Neural-network predictions for possibly hypothetical materials (not simulated directly):

[ML-r2SCAN meta-GGA] Ag2F3Li (space group Pmmn, orthorhombic): hole effective mass m_p* = 2.68 mₑ
[ML-HSE06 with spin-orbit coupling where it matters, averaged at 300 K, over all directions] RbIn5S8 (space group Cm): avg. m_h* at the HSE06 level = 1.33 mₑ